Approximate values from a learned model:

With ML-r2SCAN with spin–orbit coupling, we obtain for Na4Y3AsO8 (R-3m) a conduction spin splitting of 0.0 meV.
Calculations on molybdenum dinitride (R3m) with ML-r2SCAN with spin–orbit coupling yield a conduction spin splitting of 1.9 meV.
Calculations on NaCoH4 (Pnma) with ML-r2SCAN with spin–orbit coupling yield a conduction spin splitting of 0.0 meV.
Calculations on RbH4Cl (Pmmn) with ML-r2SCAN with spin–orbit coupling yield a conduction spin splitting of 0.0 meV.
Calculations on Sr4SnF10 (I4/m) with ML-r2SCAN with spin–orbit coupling yield a conduction spin splitting of 0.0 meV.
Calculations on Ba2Rh2IClO12 (P312) with ML-r2SCAN with spin–orbit coupling yield a conduction spin splitting of 8.3 meV.
With ML-r2SCAN with spin–orbit coupling, we obtain for RbSrBr3 (Pnma) a conduction spin splitting of 0.0 meV.
Calculations on CsRb3Au2Si2 (Pm) with ML-r2SCAN with spin–orbit coupling yield a conduction spin splitting of 5.2 meV.
Calculations on MgZnGe2As4 (I-4) with ML-r2SCAN with spin–orbit coupling yield a conduction spin splitting of 0.0 meV.
Calculations on Fr2SnBr6 (Fm-3m) with ML-r2SCAN with spin–orbit coupling yield a conduction spin splitting of 0.0 meV.
Calculations on Gd2SiAt2 (P-3m1) with ML-r2SCAN with spin–orbit coupling yield a conduction spin splitting of 0.0 meV.
Calculations on Cs2AsCl7 (Fm-3m) with ML-r2SCAN with spin–orbit coupling yield a conduction spin splitting of 0.0 meV.
With ML-r2SCAN with spin–orbit coupling, we obtain for Cs2K9Mg2Zn6Sn4Ge (Fdd2) a conduction spin splitting of 0.4 meV.
With ML-r2SCAN with spin–orbit coupling, we obtain for LiCd2InS4 (I-42m) a conduction spin splitting of 0.0 meV.
Calculations on PdP4O11 (Cmce) with ML-r2SCAN with spin–orbit coupling yield a conduction spin splitting of 0.0 meV.
With ML-r2SCAN with spin–orbit coupling, we obtain for CaZnPbF6 (P312) a conduction spin splitting of 63.8 meV.